A fitted model's guesses for known or invented materials:

[an ML model of the study of adsorption in HSE06+D4 (starting from r²SCAN+rVV10's structures)] NbCoAl5 [P4/mmm], (001) surface: adsorption energy of CO by HSE06+D4 = -1.9 eV
[an ML model of the study of adsorption in HSE06+D4 (starting from r²SCAN+rVV10's structures)] (012) TlSCN surface [Pbcm, No. 57]: adsorption energy of S by HSE06+D4 = 0.8 eV